Estimates, from a fitted model

For each compound: ML-estimated low-frequency dielectric constant; ML-estimated fundamental gap [eV]; ML-estimated high-frequency dielectric constant; ML-estimated thermal conductivity [W/(cm K)]
Li$_7$ZnCr$_2$AuO$_{12}$ | 7.9, 2.00, 3.79, 0.0211
Mn$_4$B$_6$O$_{13}$ | 7.8, 5.15, 3.06, 0.090
In$_{0.3}$Rh$_{0.7}$I$_3$ | 7.3, 1.25, 6.5, 0.0061
Sr$_5$Ti$_6$NbEuO$_{21}$ | 106, 3.34, 4.93, 0.0175
NiPdF$_6$ | 5.2, 2.63, 3.14, 0.0388
CeTiNbO$_6$ | 38.4, 2.31, 4.78, 0.0221
NaCa$_{0.78}$Zn$_{0.22}$PO$_4$ (Pnma, No. 62) | 8.6, 6.67, 2.62, 0.0177
Pr$_{0.7}$Bi$_{1.3}$Ru$_2$O$_{6.94}$ | 28.9, 0.07, 10.3, 0.0223
BaBe$_2$Al$_2$O$_6$ | 9.8, 7.03, 2.94, 0.0353
Ce$_3$N$_4$ | 29.4, 1.47, 10.6, 0.0456
MgY2Nb2N6 | 40.7, 1.83, 8.3, 0.0349
NiS$_{1.8}$Se$_{0.2}$ | 12.6, 0.40, 10.3, 0.0395
TaIn$_2$RuO$_7$ | 26.9, 1.59, 5.4, 0.0375
Ca3Fe2O6 (R-3c) | 17.6, 2.10, 4.51, 0.0440
Rb2Mo3WO13 | 17.2, 2.97, 4.03, 0.0143
AgH | 16.7, 2.02, 7.6, 0.0347
Sr$_5$Nb$_2$Ta$_{1.97}$Ti$_{0.03}$O$_{15}$ | 35.2, 4.06, 4.24, 0.0152
Be0.14Ca0.86O (Fm-3m) | 12.1, 6.67, 3.36, 0.076
H$_2$PtO$_2$ | 8.3, 2.32, 4.70, 0.072
Mg$_3$(TlO$_3$)$_2$ | 13.1, 2.65, 4.28, 0.0495
CaO$_2$Pt | 13.0, 1.39, 6.6, 0.117
MgMoNb2O8 (P2/c) | 23.8, 1.62, 5.4, 0.0281
Ca5Sb4O15 | 15.6, 4.57, 3.62, 0.0288
Mo$_2$P$_3$Cu$_2$ClO$_{15}$ | 8.5, 2.21, 3.55, 0.0270